K3AlAs2 (P-1) | ML-r2SCAN+rVV10 | hole effective mass: 3.0 m₀
Ba7MgNb4Tl4O24 (P2) | ML-DFT-r2SCAN | hole effective mass: 1.7 m₀
Mg4Mn2Al2O11 (Fmmm, No. 69) | ML-r2SCAN+U | hole effective mass: 2.9 m₀
YScPaTaO8 (I41/amd, No. 141) | ML-DFT-r2SCAN | hole effective mass: 1.6 m₀
RbKAs2P (Fmmm, No. 69) | ML-r2SCAN+rVV10 | hole effective mass: 0.6 m₀
Na2SiTe3 (P21/c, No. 14) | ML-DFT-r2SCAN | hole effective mass: 1.2 m₀
Rb3Ce(AsO4)2 (P-3m1, No. 164) | ML-r2SCAN+U | hole effective mass: 40 m₀
Rb6SnBi2Te4Se3 (P-1, No. 2) | ML-r2SCAN+rVV10 | hole effective mass: 4 m₀
K3TeSe2 (R-3c, No. 167) | ML-r2SCAN+rVV10 | hole effective mass: 2.5 m₀
ordered Ge0.5Si0.5As (R3m, No. 160) | ML-HSE06 with spin-orbit coupling where it matters, averaged at 300 K, over all directions | avg. m_h* at the HSE06 level: 0.26 m₀
Sr2SiSe2S2 (P21/m, No. 11) | ML-r2SCAN+rVV10 | hole effective mass: 0.8 m₀
MgSn(SO4)3 (R3c, No. 161) | ML-DFT-r2SCAN | hole effective mass: 10 m₀